{"compound": "ZnMo2O7", "space_group": "P21", "system": "lithium replacing zinc (LiZn)", "method": "an ML model of the study of a defect (r2SCAN, against HSE06's band edges)", "remark": "further charges may be stable", "defect formation energy at mid-gap under the most favorable growth conditions [eV]": 0.78}
{"compound": "Ba3Cu2Ni4Sn3S12", "space_group": "P-1", "system": "hydrogen at an interstitial site (H_i), at the defect's most favorable μ limit", "method": "ML-r2SCAN with HSE06 band edges", "remark": "further charges may be stable", "formation energy (EF = Eg/2) [eV]": 1.23}
{"compound": "BaCr3O10", "space_group": "P21/c", "system": "chlorine replacing oxygen (ClO), at the defect's most favorable μ limit", "method": "ML-r2SCAN with HSE06 band edges", "remark": "further charges may be stable", "formation energy (EF = Eg/2) [eV]": 1.00}
{"compound": "CuHgBe2AlTe5", "space_group": "C2", "system": "hydrogen at an interstitial site (H_i)", "method": "an ML model of the study of a defect (r2SCAN+rVV10, against HSE06's band edges)", "remark": "further charges may be stable", "defect formation energy at mid-gap under the most favorable growth conditions [eV]": 1.43}